Surrogate-model predictions for materials that may not exist (not first-principles results):

Sm3In5O12 [Ia-3d]; ML-r2SCANh; ε(0) 15.1
cadmium cobalt fluoride Cd3CoF8 [P1]; ML-r2SCAN+U and HSE06; ε(0) 8.2
BaCaVAg3O6 [Pmc21]; ML-r2SCAN; ε(0) 12.4
Rb3Sr2NbF12 [Pna21]; ML-r2SCAN; ε(0) 8.2
KMn3ZnCr4In3F24 [P312]; ML-r2SCAN+U and HSE06; ε(0) 9.8
strontium tungsten oxide SrWO4 [C2/m]; ML-r2SCANh; ε(0) 6.02
calcium cadmium selenide CaCd2Se3 [Imm2]; ML-r2SCAN and r2SCAN+rVV10; ε(0) 8.3
Nb4GeO8 [C2/m]; ML-r2SCAN; ε(0) 26.9
O [C2221]; ML-r2SCAN and r2SCAN+rVV10; ε(0) 5.55
lanthanum rhenium oxide La2ReO5 [I4/m]; ML-HSE06; ε(0) 19.7
barium gadolinium oxide BaGd2O4 [C2/c]; ML-r2SCAN+U, with HSE06's ε∞; ε(0) 19.2
zinc palladium fluoride Zn2PdF6 [Cmce]; ML-r2SCAN; ε(0) 6.9
C14H17FO4 [P-1]; ML-r2SCAN+U+rVV10 and HSE06; ε(0) 3.63
calcium actinium lanthanum oxide Ca2AcLaO5 [P21/m]; ML-r2SCAN; ε(0) 30.8
Sr2SO5 [P1]; ML-HSE06; ε(0) 8.5
Na2Hg(CO3)2 [R-3]; ML-r2SCAN; ε(0) 8.5
gallium aluminum phosphide GaAlP2 [Pna21]; ML-r2SCAN+rVV10; ε(0) 10.5
strontium lutetium oxide SrLu2O4 [Pnma]; ML-r2SCAN; ε(0) 17.1
CaAs2O3(PO4)2 [C2/c]; ML-r2SCAN; ε(0) 7.8
Al5As3Te3 [Pmm2]; ML-HSEsol; ε(0) 9.8
RuC2O4 [P-1]; ML-r2SCAN and r2SCAN+rVV10; ε(0) 5.90
Li3SbS3 [P21/c]; ML-r2SCAN; ε(0) 10.4
Ba3SiO4Br2 [P-1]; ML-r2SCAN; ε(0) 11.1
strontium barium arsenide SrBa2As2 [P-3m1]; ML-r2SCAN and r2SCAN+rVV10; ε(0) 19.6
francium oxide Fr2O [Fm-3m]; ML-r2SCAN and r2SCAN+rVV10; ε(0) 13.7
ZnS2O6·6H2O [P-1]; ML-r2SCAN and r2SCAN+rVV10; ε(0) 5.44
GaAl3P4 [P-43m]; ML-r2SCAN and r2SCAN+rVV10; ε(0) 10.0
InSiSe3 [P-31m]; ML-r2SCAN+rVV10; ε(0) 12.6
KBa7Fe2Ti3P3O24 [R3m]; ML-PBEsol+U; ε(0) 31.5
Sr4Er2H7Br7 [R-3c]; ML-r2SCAN+rVV10 and HSE06; ε(0) 8.9
titanium technetium oxide Ti5TcO12 [P-421m]; ML-r2SCAN; ε(0) 155
nickel osmium fluoride NiOsF6 [R-3]; ML-r2SCAN+U and HSE06; ε(0) 4.96